# Output of a DFT surrogate for known or invented materials

[ML-r2SCAN+rVV10 shifted to the HSE06 gap] RbAsSeS2 in Immm: long-wavelength refractive index = 2.3